Predictions of a model fitted to DFT:

## ordered FeSi₀.₅Ge₀.₅Ag₂Se₄ [#31]
ML-DFT-r2SCAN results
remark: without LO-TO splitting
highest phonon wavenumber at q = 0 (without LO–TO splitting): 390 1/cm

## ordered Y₂CS₀.₅Se₀.₅ [#187]
ML-DFT-r2SCAN results
Drude plasma energy ħΩ_p: 0.89 eV

## Al₃Sc (111)/LaScO₃ (010)
ML-r2SCAN+rVV10 with HSE06 band edges results
n-type Schottky barrier height: 2.31 eV

## GaAs/GaAs0.8125P0.0625Sb0.125 on Zn0.6875Cd0.3125S(001)
ML-HSE06+SOC results
remark: this method failed a lab check
band offset VBM(first layer) − VBM(second layer): -0.22 eV

## Mg2Sn3O8 [R-3m]
ML-DFT-r2SCAN results
ion-clamped dielectric constant (r²SCAN): 3.42

## amorphous In15Se85
ML-r2SCAN+rVV10 results
remark: a learned potential made the glass
formation energy per atom: -0.13 eV per atom

## In0.125Al0.1875Ga0.6875Sb/Hg0.375Mg0.625Se0.8125Te0.1875 on InAs(001)
ML-HSE06+SOC results
remark: this method failed a lab check
band offset CBM(second layer) − CBM(first layer): -0.58 eV

## SrLaVO₄ [#9]
ML-r2SCAN+U results
estimated band gap Eg: 1.06 eV

## Zr3Be4Si2 [P-3m1]
ML-DFT-r2SCAN results
Drude plasma energy ħΩ_p: 3.30 eV

## RhPt2 [Cmcm], (100) surface
ML-DFT-r2SCAN results
work function φ: 5.43 eV

## Y5ScAg4 [P4/mmm]
ML-DFT-r2SCAN results
bulk modulus B: 63 GPa

## Ta₂MoRe(1 1 1) surface [#225]
ML-DFT-r2SCAN results
energy of hydrogen adsorption with the regularized-restored SCAN (r²SCAN) functional: -1.00 eV

## Mn₃Fe₂PtN₄O₂ [#5]
ML-DFT-r2SCAN results
remark: without LO-TO splitting
highest phonon wavenumber at q = 0 (without LO–TO splitting): 707 1/cm

## Fe₀.₄₁Co₀.₃₂Zr₀.₁₁B₀.₁₆ metallic glass
ML-DFT-r2SCAN results
remark: a learned potential made the glass
dens.: 7.63 g/cm³

## interface of InₓAl₁₋ₓAs (x = 0.75) with InₓGa₁₋ₓAs (x = 0.3125), (001) orientation, at the in-plane lattice constant of In₀.₃₁₂₅Ga₀.₆₈₇₅As
ML-HSE06+SOC results
remark: this method failed a lab check
band offset CBM(second layer) − CBM(first layer): -0.11 eV

## MgMn2(PO4)2 [C2/c], (100) surface, from the bulk band edges
ML-r2SCAN+U results
ionization energy: 6.48 eV